Estimated by a model fitted to DFT

ML-estimated HSE06 run on zinc-blende GaP, hydrogen interstitial beside substitutional carbon on the phosphorus sublattice finished: neutral-state association energy = 3.13 eV
ML-HSE06 run on silicon, Sb_Si-Cu_i pair finished: Fermi-level-dependent binding energy at the conduction band's bottom = 0.25 eV
ML-HSE06 run on α-Al2O3 [R-3c], single F interstitial and substitutional N on the O site side by side finished: association energy for N_O(+2) + F_i(0) → N_O–F_i(+2) = 2.74 eV
surrogate HSE06 run on wurtzite AlN, substitutional As on the N sublattice beside As on the N site finished: binding energy (positive if they attract) (As_N(0) + As_N(0) → As_N–As_N(0)) = 0.03 eV
ML-HSE06 run on c-BN, B at a site normally held by N immediately neighbouring an extra Mn atom between lattice sites finished: fixed-charge binding energy (q = 0) = 3.76 eV
ML-estimated HSE06 run on rutile SnO2, Lu atom occupying a Sn site beside Ga at a Sn site (remark: shallow levels aren't counted) finished: transition level above valence band (-1/-2) = 1.46 eV
surrogate HSE06 run on bixbyite In2O3 [Ia-3], Ge_In-Fe_i complex finished: binding energy of the neutral pair = 0.21 eV
ML-HSE06 run on bulk 2H-MoS2, substitutional Fe on the Mo site immediately neighbouring interstitial F finished: binding energy (positive if they attract) (between neutral defects) = -0.02 eV
estimated HSE06 run on wurtzite GaN, nearest-neighbor pair of substitutional W on the Ga sublattice and B replacing a Ga atom (remark: shallow levels aren't counted) finished: +2/+1 ionization level above the VBM = 1.92 eV
ML-predicted HSE06 run on baddeleyite (ZrO2), O in place of one Zr atom beside a Ca_Zr substitution (remark: shallow levels aren't counted) finished: transition level above valence band (-3/-4) = 3.72 eV
ML-predicted HSE06 run on zircon-type HfSiO4, nearest-neighbor pair of Na at a Hf site and Ba on the Si site finished: complex binding energy with E_F at the conduction band's bottom = -1.43 eV
estimated HSE06 run on α-quartz SiO2, Ga occupying one Si site and Zn substituting for Si side by side finished: binding energy when E_F lies at the conduction band's bottom = -2.03 eV
ML-HSE06 run on monoclinic HfO2, nearest-neighbour configuration of Sn at a site normally held by Hf and an interstitial N atom finished: complex binding energy for total charge -1 = 0.22 eV
ML-predicted HSE06 run on crystalline InGaZnO4, with Ga and Zn ordered in rows, nearest-neighbour configuration of B occupying one Zn site and La substituting for In (remark: shallow levels aren't counted) finished: transition level above valence band (+2/+1) = 0.1 eV
ML-HSE06 run on germanium, nearest-neighbor pair of a sodium interstitial and a missing germanium atom finished: binding energy for all-neutral constituents = 1.3 eV
surrogate HSE06 run on 3C-SiC, Te substituting for C and the V_Si defect on neighbouring sites finished: binding energy (positive if they attract) (Te_C(+2) + v_Si(0) → Te_C–v_Si(+2)) = 2.91 eV
surrogate HSE06 run on LiTaO3 [R3c], -1 state of the Au interstitial, rhombohedral finished: long-range migration barrier = 1.11 eV
estimated HSE06 run on α-SnO [P4/nmm], Ti substituting for Sn beside P substituting for O (remark: shallow levels aren't counted) finished: transition level above valence band (0/-1) = 0.29 eV
ML-HSE06 run on CuAu-I ordered InGaAs2, Y on In's site next to a vacancy of Ga, an ordered alloy finished: binding energy for Y_In(0) + v_Ga(-2) → Y_In–v_Ga(-2) = 0.17 eV
ML-predicted HSE06 run on zinc-blende ZnSe, W atom at an interstitial site carrying total charge +2 finished: kinetic barrier to long-range diffusion = 0.94 eV
ML-predicted HSE06 run on rutile GeO2 [P42/mnm], nearest-neighbor pair of scandium in place of one germanium atom and a C_O substitution (remark: shallow levels aren't counted) finished: location of ε(-1/-2) above the valence band edge = 2.95 eV
ML-HSE06 run on rhombohedral LaAlO3 [R-3c], substitutional W on the Al site as a nearest neighbour of the Ag_La substitutional defect finished: binding energy (positive if they attract) (Ag_La(0) + W_Al(+3) → Ag_La–W_Al(+3)) = 0.38 eV
ML-predicted HSE06 run on wurtzite ZnO, Be on the Zn sublattice as a nearest neighbour of C substituting for O (remark: shallow levels aren't counted) finished: transition level above valence band (+5/+4) = 0.06 eV
ML-predicted HSE06 run on beta-Ga2O3 [C2/m], Be_Ga substitutional defect paired with the P_O substitutional defect at nearest-neighbour distance finished: fixed-charge binding energy (q = -2) = -0.49 eV